V7Si6Ag2 in P2/m, (11-1) surface
functional: ML-r2SCAN
γ_surf: 1.72 J m-2

HfNiZn(101) surface in Pnma
functional: ML-r2SCAN
γ_surf: 1.81 J m-2

MgNi2RhB(101) surface in P4/mmm
functional: ML-r2SCAN
γ_surf: 2.16 J m-2

BiSc2O2 in I4/mmm, (110) surface
functional: ML-r2SCAN+rVV10
γ_surf: 1.01 J m-2

SrB2C in R-3m, (01-15) surface
functional: ML-PBEsol
γ_surf: 0.95 J m-2

Y2Pd5Si2(001) surface in P4/mmm
functional: ML-r2SCAN
γ_surf: 1.51 J m-2

LaIn2Ge(001) surface in P4/mmm
functional: ML-r2SCAN
γ_surf: 0.74 J m-2

MgBe13 in Fm-3c, (100) surface
functional: ML-r2SCAN
γ_surf: 2.02 J m-2

YCaAu2As2(211) surface in Pnnm
functional: ML-r2SCAN+rVV10
γ_surf: 0.99 J m-2

CuGaB6 in Cmce, (130) surface
functional: ML-r2SCAN
γ_surf: 1.78 J m-2

AgInP4S6(10-10) surface in P3
functional: ML-r2SCAN
γ_surf: 0.20 J m-2

YV10Ge6B2(110) surface in P4/mbm
functional: ML-r2SCAN
γ_surf: 2.03 J m-2

CaAl4 in I4/mmm, (001) surface
functional: ML-r2SCAN
γ_surf: 0.94 J m-2

C14H21NO4 in P-1, (01-1) surface
functional: ML-r2SCAN
γ_surf: 0.07 J m-2

Sc2Pt2Ga3(001) surface in C2/m
functional: ML-r2SCAN
γ_surf: 1.40 J m-2

Pd4Au3Ga(103) surface in I4/mmm
functional: ML-PBEsol
γ_surf: 1.50 J m-2

HfSc3Co4Ir3Pt in P4/nmm, (112) surface
functional: ML-r2SCAN
γ_surf: 2.17 J m-2

BaSrZn2Sn2(01-11) surface in P-3
functional: ML-r2SCAN
γ_surf: 0.67 J m-2

Ni5Ti2As in I4/mmm, (114) surface
functional: ML-r2SCAN
γ_surf: 1.75 J m-2

YZn3(211) surface in Pm-3m
functional: ML-r2SCAN
γ_surf: 1.12 J m-2

Cs4KBi4(221) surface in C2/m
functional: ML-r2SCAN+rVV10
γ_surf: 0.26 J m-2

Ca2Au3In(100) surface in Imm2
functional: ML-r2SCAN
γ_surf: 0.79 J m-2

CsZn2GeP3(311) surface in Ama2
functional: ML-r2SCAN
γ_surf: 0.48 J m-2

Ni2MnPtO8 in P2/m, (10-2) surface
functional: ML-r2SCAN+U+rVV10
γ_surf: 1.20 J m-2